At the ML-DFT (r2SCAN) level, YCN₂F [Cmcm] shows a mh* of 0.97 m₀. At the ML-r2SCAN+rVV10 level, MgCl₂·2H₂O [C2/m] shows an average electron effective mass of 0.42 m₀.